Among its properties, Be13Cr has an ML-estimated volume per atom of 8.31 Å³.

In ZnHClO, ML-estimated atomic volume is 14.53 Å³.